A fitted model's guesses for materials that may not exist (not calculations)

Calculations on a scandium trialuminide (111)/silicon nitride (0001) (β-silicon nitride structure) stack with ML-r2SCAN+rVV10 with HSE06 band edges yield a barrier height ΦBn of 3.49 eV.
With ML-r2SCAN+rVV10 with HSE06 band edges, we obtain for Ag(111) on Mg2SiO4(100) (olivine structure) a barrier height ΦBn of 3.73 eV.
With ML-r2SCAN+rVV10 with HSE06 band edges, we obtain for a scandium trialuminide (111)/calcium carbonate (10−14) (calcite type) stack a barrier height ΦBn of 2.92 eV.
Calculations on an aluminum (001)/zirconia (001) (baddeleyite structure) stack with ML-r2SCAN+rVV10 with HSE06 band edges yield a barrier height ΦBn of 0.86 eV.
Calculations on a niobium (110)/gallium oxide (11−20) (corundum structure) stack with ML-r2SCAN+rVV10 with HSE06 band edges yield a barrier height ΦBn of 0.30 eV.
Calculations on an osmium (0001)/sodium tantalate (001) (orthorhombic perovskite type) stack with ML-r2SCAN+rVV10 with HSE06 band edges yield a barrier height ΦBn of 0.59 eV.
Calculations on Co(0001) on BN(0001) (layered boron nitride structure) with ML-r2SCAN+rVV10 with HSE06 band edges yield a barrier height ΦBn of 3.26 eV.
Calculations on CoAl(110) on Li-ended LiAlO2(101) (γ-LiAlO2 structure) with ML-r2SCAN+rVV10 with HSE06 band edges yield a barrier height ΦBn of 2.64 eV.
Calculations on a titanium nitride (001)/lead tungstate (001) (scheelite type) stack with ML-r2SCAN+rVV10 with HSE06 band edges yield a barrier height ΦBn of 0.64 eV.
Calculations on a potassium (110)/lithium gallate (100) (β-NaFeO2 type) stack with ML-r2SCAN+rVV10 with HSE06 band edges yield a barrier height ΦBn of 0.79 eV.
Calculations on Co(0001) on Ti-ended PbTiO3(100) (tetragonal perovskite structure) with ML-r2SCAN+rVV10 with HSE06 band edges yield a barrier height ΦBn of 0.80 eV.
Calculations on a palladium (111)/magnesium fluoride (101) (rutile type) stack with ML-r2SCAN+rVV10 with HSE06 band edges yield a barrier height ΦBn of 3.94 eV.
Calculations on V(110) on AlF3(01−12) (rhombohedral trifluoride structure) with ML-r2SCAN+rVV10 with HSE06 band edges yield a barrier height ΦBn of 3.09 eV.
With ML-r2SCAN+rVV10 with HSE06 band edges, we obtain for a palladium (001)/BaO-terminated barium zirconate (001) (cubic perovskite type) stack a barrier height ΦBn of 2.26 eV.
Calculations on Sn(100) on In2O3(11−20) (corundum structure) with ML-r2SCAN+rVV10 with HSE06 band edges yield a barrier height ΦBn of -0.65 eV.
Calculations on a cadmium (0001)/lanthanum gallate (010) (orthorhombic perovskite type) stack with ML-r2SCAN+rVV10 with HSE06 band edges yield a barrier height ΦBn of 2.43 eV.
With ML-r2SCAN+rVV10 with HSE06 band edges, we obtain for an antimony (0001)/tantalum pentoxide (111) (B-type pentoxide type) stack a barrier height ΦBn of 1.26 eV.
Calculations on an AgMg (110)/lanthanum aluminate (11−20) (rhombohedral perovskite type) stack with ML-r2SCAN+rVV10 with HSE06 band edges yield a barrier height ΦBn of 1.08 eV.
Calculations on a tin (100)/Sr-terminated strontium hafnate (101) (orthorhombic perovskite type) stack with ML-r2SCAN+rVV10 with HSE06 band edges yield a barrier height ΦBn of 2.23 eV.
With ML-r2SCAN+rVV10 with HSE06 band edges, we obtain for a copper (001)/calcium molybdate (112) (scheelite type) stack a barrier height ΦBn of 0.63 eV.
With ML-r2SCAN+rVV10 with HSE06 band edges, we obtain for a titanium nitride (001)/Sr-terminated strontium hafnate (101) (orthorhombic perovskite type) stack a barrier height ΦBn of 1.23 eV.
With ML-r2SCAN+rVV10 with HSE06 band edges, we obtain for a strontium (111)/La-terminated lanthanum oxyorthosilicate (010) (X1 oxyorthosilicate type) stack a barrier height ΦBn of 1.17 eV.
Calculations on a rhodium (111)/magnesium silicon nitride (100) (β-NaFeO2 type) stack with ML-r2SCAN+rVV10 with HSE06 band edges yield a barrier height ΦBn of 3.46 eV.
Calculations on a bismuth (0001)/La-terminated lanthanum oxyorthosilicate (010) (X1 oxyorthosilicate type) stack with ML-r2SCAN+rVV10 with HSE06 band edges yield a barrier height ΦBn of 2.87 eV.